Estimates for ideal, clean interfaces

When Pmc2₁ InGaN₂(010) [wurtzite (10-10)] with a Cm ScAl₃N₄(010) [wurtzite (11-20)] overlayer is calculated with ML-r²SCAN+rVV10, the interfacial work of separation is 1.89 J/m². When P63/mmc NiSb(10-11) on Pbca PdSe2(001) is calculated with ML-r²SCAN+rVV10 (remark: this method failed a lab check: work of separation), the interfacial work of separation is 1.22 J/m². We ran ML-r²SCAN+rVV10 on C2/m BaBiO3(10-1) on P-4m2 CdZnTe2(112) [zincblende (110)] and found that its interfacial work of separation is 0.86 J/m². When P6₃/m Si₃N₄(101̄0) with a Fd3̄m ScNi₂(110) overlayer is calculated with ML-r²SCAN+rVV10 (remark: this method failed a lab check: work of separation), the interfacial work of separation is 3.35 J/m². We ran ML-r²SCAN+rVV10 on Fm3̄m NaCl(100) with a P6₃/mmc Nb₂GaC(0001) overlayer (remark: this method failed a lab check: work of separation) and found that its interfacial work of separation is 0.42 J/m². We ran ML-r²SCAN+rVV10 on Fd3̄m Y₂Ti₂O₇(110) with a P4₂/n Nb₃Si(110) overlayer (remark: this method failed a lab check: work of separation) and found that its interfacial work of separation is 1.78 J/m². We ran ML-r²SCAN+rVV10 on Pna2₁ CdP₂(100) with a 4H SiC(112̄0) overlayer and found that its interfacial work of separation is 1.13 J/m². We ran ML-r²SCAN+rVV10 on Cmcm Al₂TiO₅(010) with an Imm2 Cu₂GeTe₃(121) overlayer (remark: this method failed a lab check: work of separation) and found that its interfacial work of separation is 0.43 J/m². When Zn(0001) on TiSi(110) (FeB structure) is calculated with ML-r²SCAN+rVV10 (remark: this method has passed no lab check, and failed one on pairs that react), the interfacial work of separation is 1.85 J/m². When P6₃/mmc Ti₂InN(0001) with a P6₃/mmc Pt₂B(101̄0) overlayer is calculated with ML-r²SCAN+rVV10, the interfacial work of separation is 5.48 J/m². We ran ML-r²SCAN+rVV10 on Fm3̄m SnTe(110) with a Pnma PtSi(101) overlayer (remark: this method failed a lab check: work of separation) and found that its interfacial work of separation is 1.23 J/m². When P4̄m2 InGaAs₂(100) [zincblende (110)] with an Ibam SiSe₂(010) overlayer is calculated with ML-r²SCAN+rVV10, the interfacial work of separation is 0.21 J/m².